{"compound": "amorphous GaYOx (Ga:Y = 63:37)", "method": "ML-r2SCAN", "remark": "a learned potential made the glass", "form. energy [eV atom⁻¹]": -2.76}